Within ML-r2SCAN with HSE06 band edges, Hf$_5$Ga$_3$ in contact with ZnS(001) (remark: this method failed a lab check) is found to have an electron barrier of 0.98 eV.
Within ML-r2SCAN+rVV10 with HSE06 band edges, a Cmc2$_1$ Ca$_3$Ti$_2$O$_7$(100)/Fdd2 Sr$_3$As$_4$(110) junction is found to have a valence offset (film less substrate) of -2.56 eV.
monoclinic ScFe$_4$NiCl$_{14}$ in C2 was studied in ML-r2SCAN (remark: without LO-TO splitting), where its highest zone-center phonon frequency equals 346 cm⁻¹.
monoclinic K$_2$Tl$_{21}$Bi$_{19}$ in Cm was studied in ML-r2SCAN+rVV10, where its estimated band gap equals 0.00 eV.
Within ML-r2SCAN, the (001) surface of LiMgSn2Ta3TeO16 in P-421m is found to have an ionization potential of 6.63 eV.
Within ML-HSE06, monoclinic NaLuMgMoO$_6$ in P2$_1$ is found to have an electronic permittivity of 4.08.
the InP/In$_{0.5}$Al$_{0.3125}$Ga$_{0.1875}$As$_{0.8125}$P$_{0.1875}$ interface grown on GaP(001) was studied in ML-HSE06 + SOC (remark: this method failed a lab check), where its hole barrier from the first layer into the second equals -0.22 eV.
Within ML-r2SCAN+U, monoclinic BaCF in P2 is found to have an estimated band gap of 3.35 eV.
Within ML-r2SCAN, the (001) surface of SrRhPdAs2 in I-4m2 is found to have an adsorption energy of OH by r2SCAN of -1.29 eV.
The (100) surface of YHfIr2 in P4/mmm was studied in ML-r2SCAN, where its surface energy equals 1.97 J/m².
Within ML-r2SCAN+rVV10, a-S$_{0.64}$Si$_{0.19}$Ge$_{0.09}$La$_{0.08}$ (remark: a learned potential made the glass) is found to have a Young's modulus of 17.3 GPa.
Within ML-r2SCAN+rVV10, a-Zn$_{0.53}$Ga$_{0.45}$Si$_{0.02}$O$_{1.25}$ (remark: a learned potential made the glass) is found to have a Young's modulus of 95 GPa.
Y on Hg's site in HgRh2Se4 in Fd-3m was studied in ML-DD-RSH-CAM (remark: further charges may be stable), where its transition level above valence band (+1/0) equals 0.94 eV.
A B-for-C substitution (BC) in monoclinic ZnH$_2$C$_4$O$_4$ in C2/c was studied in an ML model of the study of a defect (r2SCAN, against HSE06's band edges, with one trapped carrier's self-interaction removed) (remark: further charges may be stable), where its defect's formation energy in mid-gap, under the growth that favours it equals 2.37 eV.
Within ML-r2SCAN+rVV10 with HSE06 band edges, MgF$_2$(100) covered by Rh(001) is found to have an electron barrier of 3.22 eV.
One antimony and one selenium atom with their lattice sites swapped in trigonal Sb$_2$Se in P$\bar{3}$m1 (charge: 0) was studied in ML-r2SCAN+rVV10, where its energy to exchange two nearby atoms equals 0.17 eV.
BeSnP2 in I-42d was studied in ML-r2SCAN, where its static dielectric constant equals 11.7.
Within an ML model of a dielectric-dependent hybrid + SOC, the β-Ga$_2$O$_3$/β-Ga$_{0.5}$Al$_{1.5}$O$_3$ interface grown on β-Ga$_2$O$_3$(001) (remark: this method failed a lab check) is found to have an electron barrier from the first layer into the second of 1.26 eV.
Within ML-vdW-DF-cx, a (11$\bar{1}$)-oriented surface of monoclinic Sc$_2$TaO$_6$ in C2 is found to have a surface energy of 0.89 J/m².
monoclinic Ba$_3$CaLa$_4$Cu$_3$Ru in C2/m was studied in ML-r2SCAN, where its bulk modulus equals 17.8 GPa.
monolayer antimonene on Ir(100) was studied in ML-r2SCAN+rVV10, where its unrelaxed work of separation equals 2.55 J/m².
rhombohedral Pd$_4$Tl$_3$ in R$\bar{3}$ was studied in ML-r2SCAN, where its resistivity at 300 K equals 21.7 μΩ cm.
Within ML-r2SCAN with HSE06 band edges, a Ce-for-Sc substitution (CeSc) in cubic Sc$_3$Ga$_5$O$_{12}$ in Ia$\bar{3}$d (growth conditions most conducive to defect formation) (remark: further charges may be stable) is found to have a formation energy with Fermi level in mid gap of -0.03 eV.
I41/a SrMoO4(001) on Fm-3m Rb2TeCl6(100) was studied in ML-r2SCAN+rVV10 with HSE06 band edges, where its valence offset (film less substrate) equals -1.48 eV.